Values estimated by a neural network (not first-principles results):

Calculations on the Si0.65625Ge0.34375–AlAs heterointerface, coherently strained to (001)-oriented Si with ML-HSE06+SOC (remark: this method failed a lab check) yield a band offset CBM(AlAs) − CBM(Si0.65625Ge0.34375) of 0.02 eV.
With ML-HSE06+SOC, we obtain for the In0.375Al0.625As0.75P0.25–InP heterointerface, coherently strained to (001)-oriented AlP (remark: this method failed a lab check) a band offset CBM(InP) − CBM(In0.375Al0.625As0.75P0.25) of -0.15 eV.